ML-r²SCAN+U gives HgAcIO<sub>6</sub> (space group P312) a predicted band gap of 2.01 eV.
ML-r²SCAN+U and HSE06 predicts that FeGaCsF<sub>6</sub> (space group P321) has a static dielectric constant of 6.8.
ML-r2SCAN predicts that AlZrCr<sub>2</sub> (space group P6<sub>3</sub>/mmc) has a predicted band gap of 0.00 eV.
ML-r²SCAN with HSE06 band edges predicts that a substitutional Er impurity at the Ba site in BaHfO₉Si₃ (space group P6̄c2, No. 188) (remark: further charges may be stable; 4f levels left out) has a transition level above valence band (0/-1) of 6.03 eV.
ML-r2SCAN predicts that Ir3Cu5 (space group P63/mmc) has a plasma frequency of 4.61 eV.
ML-r²SCAN+rVV10 gives BaAu2ZnSb (space group I-4m2) a plasma frequency of 4.07 eV.
ML-r²SCAN+rVV10 with HSE06 band edges gives the interface between Be (0001) and Ga<sub>2</sub>O<sub>3</sub> (11−20) (corundum structure) an electron barrier of 0.18 eV.
ML-r2SCAN gives Ge dissolved in Ni at 450 K a free energy of segregation to grain boundaries of -0.39 eV.
ML-RPBE predicts that the (104) face of SrSPd<sub>6</sub> (space group P4/mmm) has an adsorption energy of C by RPBE of 1.93 eV.
ML-r²SCAN+U predicts that FeEuGeO<sub>5</sub> (space group Pbam) has a hole mass of 4.7 m_e.
ML-r²SCAN+rVV10, quasi-harmonic to first order predicts that Zr<sub>2</sub>GeN<sub>4</sub> (space group Pmma) has a mean linear thermal expansion at 300 K by r2SCAN of 6.8 10⁻⁶/K.
ML-r2SCAN gives an amorphous SiO<sub>2</sub>/HfO<sub>2</sub> gate stack with 50% Ge–50% Tl oxide dipole layer (remark: a learned potential made the glass; this method failed a lab check; the HfO2 is largely crystalline) a threshold shift of -0.807 V.
ML-HSE06 gives IrZnSrO<sub>5</sub> (space group C2/c) an electronic permittivity of 6.72.
ML-r²SCAN, from the Fermi surface predicts that Sr<sub>2</sub>HPd<sub>2</sub>Au<sub>3</sub> (space group C2/m) has a mean plasma frequency of 3.86 eV.
ML-r2SCAN gives Ga<sub>4</sub>Ac<sub>7</sub>Sr<sub>3</sub> (space group C2/m) a plasma frequency of 1.53 eV.
ML-HSE06 gives BeP<sub>4</sub>O<sub>12</sub> (space group P2<sub>1</sub>) a predicted band gap of 5.78 eV.
ML-PBEsol gives Nb<sub>2</sub>Ba<sub>3</sub> (space group P4/mbm) a bulk modulus of 19.8 GPa.
ML-r²SCAN+rVV10 predicts that amorphous Sn<sub>0.45</sub>Hf<sub>0.38</sub>In<sub>0.17</sub>O<sub>1.915</sub> (remark: a learned potential made the glass) has a Young's modulus of 132 GPa.
ML-r²SCAN+U gives the (100) surface of Rb2C3O3N3H (space group Cmcm) an ionization potential of 5.46 eV.
ML-r2SCAN gives amorphous Si78Y22 oxide (remark: a learned potential made the glass) a static dielectric constant of 6.32.
ML-r²SCAN+rVV10 gives amorphous Zr64Hf18Al15Sr3 oxynitride with 14% N (remark: a learned potential made the glass) a formation energy of -3.31 eV/atom.
ML-r2SCAN predicts that MnNa<sub>3</sub>H<sub>8</sub> (space group I-42m) has a hole mass of 9.9 m_e.
ML-r²SCAN with HSE06's shift gives amorphous Te<sub>0.5</sub>Si<sub>0.39</sub>Ti<sub>0.11</sub>O<sub>2</sub> (remark: a learned potential made the glass; this method failed a lab check) a predicted Tauc gap of 3.76 eV.
ML-r²SCAN with HSE06's shift gives amorphous Ga<sub>28</sub>Se<sub>11</sub>Te<sub>37</sub>Zr<sub>24</sub> (remark: a learned potential made the glass; this method failed a lab check) a predicted Tauc gap of 1.34 eV.
ML-r²SCAN+rVV10 predicts that C<sub>4</sub>H<sub>4</sub>Ru<sub>2</sub>S<sub>2</sub>O<sub>6</sub> (space group P-1) has a hole mass of 6.7 m_e.
ML-HSE06 predicts that the (100) face of Zn<sub>2</sub>Be<sub>2</sub>TeSe<sub>3</sub> (space group C2) (from the bulk band edges) has an ionization potential of 6.07 eV.
ML-DD-RSH-CAM gives Zr<sub>La</sub> in Bi<sub>3</sub>Mg<sub>3</sub>La (space group R-3) (remark: further charges may be stable) a transition level above valence band (0/-1) of 0.90 eV.
ML-r²SCAN+rVV10 with HSE06 band edges gives Li<sub>i</sub> in ordered Hg<sub>0.25</sub>Cd<sub>0.75</sub>Se (space group P-43m) (under the most favorable growth conditions for the defect) (remark: further charges may be stable) a formation energy with Fermi level in mid gap of -0.06 eV.
ML-r²SCAN+rVV10 with HSE06 band edges gives a cubic Ni (111) contact on rhombohedral BaTiO<sub>3</sub> (11-20) (remark: this method failed a lab check) an electron barrier of 0.28 eV.
ML-r²SCAN with HSE06 band edges gives Co on Zr's site in ZnZrNb2S8 (space group P2) (in the growth that favours it most) (remark: further charges may be stable) a formation energy with Fermi level in mid gap of 1.60 eV.
ML-r2SCAN predicts that Ga<sub>2</sub>Ag<sub>6</sub>Mg<sub>3</sub> (space group C2/m) has a plasma frequency of 5.72 eV.
ML-r²SCAN+rVV10 predicts that the (0001) surface of Cs3SbO4 (space group R-3m) has an ionization potential of 3.39 eV.